Every entry in this file is a machine-learned estimate of what the listed functional would return, not a calculated or measured result. Some random noise has been added.

The estimated DFT-HSE06 functional places the interstitial-to-cluster binding energy for the Hf interstitial added to a vacancy decorated with four S on adjacent substitutional sites in diamond-cubic Ge (Fd-3m) (remark: all defects neutral) at 2.8 eV.
Evaluating the capture energy (drop in energy on adding one neutral interstitial to the neutral cluster) for diamond cubic Si (Fd-3m) containing interstitial H attached to the vacancy-dopant cluster NV with estimated DFT-HSE06 gives 2.59 eV.
Our estimated DFT-HSE06 estimate of the total binding energy for a vacancy decorated with one Al and two B on adjacent substitutional sites in Ge (germanium) (remark: all defects neutral) is about 0.66 eV.
We consider a pair made of Ge-site Y and the S interstitial in zinc-blende SiGe (modeled as an ordered alloy), for which the estimated DFT-HSE06 binding energy (positive if they attract) (between neutral defects) is 2.5 eV.
Q: What is the estimated DFT-HSE06 attachment energy (one extra neutral interstitial joining a neutral cluster, positive if bound) for α-germanium containing an interstitial Co atom attached to a vacancy decorated with four C on adjacent substitutional sites? A: 2.0 eV.
If estimated DFT-HSE06 is used for B(Ge)-Hf(i) in zinc-blende SiGe (F-43m, atomically ordered alloy), the resulting binding energy (positive if they attract) (between neutral defects) is 1.3 eV.
For Br on Si's site next to Zn on Ge's site in zinc-blende SiGe (F-43m, an ordered alloy), estimated DFT-HSE06 gives the binding energy for neutral pair from neutral constituents (energy released on pairing) as about 2.6 eV.
Estimated DFT-HSE06 predicts the Eb for neutral defects (energy cost of separating the pair) for Sr on Si's site next to interstitial Cl in diamond cubic Si (Fd-3m) to be 2.6 eV.
For the binding energy Eb for neutral defects (> 0 is attractive) of an Y substitutional adjacent to a Pd substitutional (Y_Si–Pd_Si) in Si, estimated DFT-HSE06 yields 2.3 eV.
